A fitted model's guesses for known or invented materials:

Compound & Space group & Functional & Remark & ω_max(Γ) [cm⁻¹] \\
\hline
Cu2P2O7 & C2/c & ML-r2SCAN & without LO-TO splitting & 1194 \\
Sr8Al7 intermetallic & #198 & ML-r2SCAN & without LO-TO splitting & 303 \\
Sr2VO4Br & #57 & ML-r2SCAN & without LO-TO splitting & 907 \\
GdYMn2O2Se2 & P4mm & ML-r2SCAN & without LO-TO splitting & 470 \\
Pa2O2Se2S & #166 & ML-r2SCANh & without LO-TO splitting & 512 \\
Sr2GaF5·H2O & Cmcm & ML-r2SCAN & without LO-TO splitting & 3714 \\
Li6Sr3Ta2O11 & Pmma & ML-r2SCAN & without LO-TO splitting & 811 \\
Cs6SeI4 & #167 & ML-r2SCAN+rVV10 & without LO-TO splitting & 121 \\